None of the values below was calculated or measured; each is a machine-learned estimate of what the named method would yield. Some random noise has been added.

With the surrogate r2SCAN+rVV10 functional, the relaxed film-substrate work of separation for W(110) deposited over 13.6 atoms of Zr per square nanometre on WSi2(101) (molybdenum disilicide structure) (remark: this method has passed no lab check, and failed one on pairs that react) works out to 3.9 J/m2.
In the surrogate r2SCAN+rVV10 description of a layer of Ni(111) on a substrate of rock salt-type ZrN(110) with 7.9 H atoms per square nanometre sandwiched between them (remark: this method has passed no lab check, and failed one on pairs that react), the relaxed interfacial work of separation is 2.6 J/m².
What does surrogate r2SCAN+rVV10 give for the separation energy per unit area (after relaxation, impurity kept on the side that minimizes the energy) of the La(001)/Hf-ended orthorhombic perovskite-type SrHfO3(101) interface with F at an areal density of 7.5 nm^-2 (remark: this method failed a lab check: a work of adhesion's change between two substrates)? 1.61 J/m².
Method: surrogate r2SCAN+rVV10; property: relaxed separation energy per unit area; structure: an overlayer of Nb(110) on SnO2(100) (rutile structure) with B at 5.5 atoms per nm² at the buried interface (remark: this method failed a lab check: a work of adhesion's change between two substrates); value: 2.5 J/m2.
For the relaxed film-substrate work of separation for Zn(0001) on rhombohedral trifluoride-type AlF3(11-20) with Al at a dose of 3.6e14 cm^-2 between them (remark: not checked against measurements), the surrogate r2SCAN value is about 0.3 J/m2.
As for an overlayer of Cu(001) on Ta-ended aluminium diboride-type TaB2(0001) with Al at 0.90 monolayer coverage at the buried interface (remark: this method has passed no lab check, and failed one on pairs that react), the work of separation (relaxed separated slabs minus the joined interface, per unit area, with the impurity on its preferred side) with surrogate r2SCAN+rVV10 comes out at 4.1 J/m2.
Estimated interfacial work of separation for Sn(100) on β-YF3-type YF3(001) with Cl impurities at 5.7e14 cm⁻² between them (remark: this method failed a lab check: a work of adhesion's change between two substrates) (surrogate r2SCAN+rVV10): 0.6 J/m2.
The predicted relaxed separation energy per unit area for Cd(0001)/baddeleyite-type HfO2(001) with Cl at a coverage of 1/3 ML between film and substrate (remark: this method failed a lab check: a work of adhesion's change between two substrates), using surrogate r2SCAN+rVV10, is about 0.8 J/m².
Next is Ga(010) bonded to SiC(11-20) (4H structure) with H at 1.38 monolayer coverage in between (remark: this method failed its lab check), where surrogate r2SCAN+rVV10 puts the interfacial work of separation (both surfaces relaxed, impurity retained by the one that binds it more strongly) at about 1.4 J/m2.
In the case of Zn(0001) on Al2O3(0001) (corundum structure) with a sheet density of 1.2e15 N atoms per cm² trapped beneath the film (remark: not checked against measurements), the relaxed interfacial work of separation from surrogate r2SCAN is 1.0 J/m².
Result for rhombohedral trifluoride-type AlF3(01-12) covered first with 0.60 ML of S and then with Au(111) (remark: this method failed a lab check: a work of adhesion's change between two substrates), surrogate r2SCAN+rVV10 level, work of adhesion (energy per area to part the interface into relaxed surfaces, leaving the impurity where the energy is lower): 0.14 J/m2.
When Y-ended aluminium diboride-type YB2(11-21) coated with Ba(110), with 4.2e14 atoms/cm² of C at the boundary (remark: this method has passed no lab check, and failed one on pairs that react) is treated with surrogate r2SCAN+rVV10, the relaxed film-substrate work of separation is 1.7 J/m2.
